Surrogate-model predictions

formula, symmetry, case, theory, result
4H-SiC, P63mc, single Ti atom replacing C and substitutional O on the C site on neighbouring sites, ML-predicted HSE06, binding energy (positive if they attract) (O_C(+1) + Ti_C(0) → O_C–Ti_C(+1)) 0.98 eV
c-In2O3, -, W on the In sublattice as a nearest neighbour of a single Br atom replacing O, ML-estimated HSE06, pair binding energy for a Fermi level at the host's own trapped hole's level -1.7 eV
monoclinic HfO2, -, "extra, interstitial C atom beside S substituting for O", surrogate HSE06, binding energy (positive if they attract) (S_O(0) + C_i(+2) → S_O–C_i(+2)) 1.04 eV
wurtzite AlN, -, Al_N-Fe_Al complex, ML-predicted HSE06, complex binding energy for total charge +1 2.74 eV
wurtzite GaN, -, nearest-neighbour pair of Ni at an interstitial site and the Na interstitial, ML-estimated HSE06, binding energy (positive if they attract) (Na_i(+1) + Ni_i(0) → Na_i–Ni_i(+1)) 0.18 eV
zinc-blende SiGe, -, "one N atom in place of a host Si atom directly beside the Cu_i defect, an ordered alloy", ML-estimated HSE06, binding energy when E_F lies at mid-gap 1.09 eV
monoclinic ZrO2, -, vacancy left by a missing O atom with the Be_Zr substitutional defect as its nearest neighbour, ML-estimated HSE06, binding energy of the pair in charge state 0 2.02 eV
β-Si3N4, -, one Be atom in place of a host Si atom immediately neighbouring the Mg-on-Si substitution, estimated HSE06, binding energy for all-neutral constituents 1.29 eV
HfZrO4, Pc, "F on O's site next to Mg on Zr's site, an ordered alloy", ML-HSE06, binding energy (positive if they attract) (F_O(-1) + Mg_Zr(-2) → F_O–Mg_Zr(-3)) 0.3 eV
theta-Al2O3, -, C_O-H_i complex, estimated HSE06, binding energy of the neutral pair 3.94 eV
cubic diamond (C), -, complex of interstitial vanadium and interstitial Mn, ML-HSE06, E_bind for neutral defects (> 0 is attractive) 3.7 eV
β-Ga2O3, -, 1NN complex of the H_i defect with the Mo-on-Ga substitution, ML-estimated HSE06, equilibrium binding energy at the host's own trapped hole's level -0.99 eV